- glassy zirconium silicon hafnium oxynitride (Zr₀.₈₃Si₀.₁Hf₀.₀₇O₁.₃₁N₀.₄₆): ML-r²SCAN with HSE06's shift (remark: a learned potential made the glass; this method failed a lab check) predicted Tauc gap 3.6 eV
- glassy Hf₀.₆₅Ti₀.₃₅Ox: ML-r²SCAN with HSE06's shift (remark: a learned potential made the glass; this method failed a lab check) predicted Tauc gap 4.3 eV
- amorphous Ti89Ni11 oxynitride with 13% N: ML-r²SCAN with HSE06's shift (remark: a learned potential made the glass; this method failed a lab check) predicted Tauc gap 3.5 eV
- glassy Se₀.₈Ga₀.₁₁Sb₀.₀₉: ML-r²SCAN with HSE06's shift (remark: a learned potential made the glass; this method failed a lab check) predicted Tauc gap 1.3 eV
- amorphous P89Al8Mg3 oxide: ML-r²SCAN with HSE06's shift (remark: a learned potential made the glass; this method failed a lab check) predicted Tauc gap 7.4 eV
- glassy Al₀.₆Si₀.₃₄Ca₀.₀₆O₁.₆₄: ML-r²SCAN with HSE06's shift (remark: a learned potential made the glass; this method failed a lab check) predicted Tauc gap 6.1 eV
- glassy silicon aluminum gallium oxynitride (Si₀.₈Al₀.₁₁Ga₀.₀₉O₁.₄₀₅N₀.₃₃): ML-r²SCAN with HSE06's shift (remark: a learned potential made the glass; this method failed a lab check) predicted Tauc gap 5.4 eV
- glassy Sb₀.₃₈W₀.₃₆Te₀.₁₅S₀.₁₁: ML-r²SCAN with HSE06's shift (remark: a learned potential made the glass; this method failed a lab check) predicted Tauc gap 1.3 eV
- glassy Sn₀.₇₇Al₀.₁Zn₀.₀₇Zr₀.₀₆O₁.₈₈: ML-r²SCAN with HSE06's shift (remark: a learned potential made the glass; this method failed a lab check) predicted Tauc gap 2.6 eV
- glassy Ta₀.₇₉Si₀.₂₁O₂.₄: ML-r²SCAN with HSE06's shift (remark: a learned potential made the glass; this method failed a lab check) predicted Tauc gap 4.8 eV
- glassy Sb₀.₃Se₀.₂₉Te₀.₂₂Ge₀.₁₉: ML-r²SCAN with HSE06's shift (remark: a learned potential made the glass; this method failed a lab check) predicted Tauc gap 0.7 eV
- glassy silicon lanthanum oxynitride (Si₀.₈₉La₀.₁₁O₀.₇₉₇N₀.₇₆₆): ML-r²SCAN with HSE06's shift (remark: a learned potential made the glass; this method failed a lab check) predicted Tauc gap 5.0 eV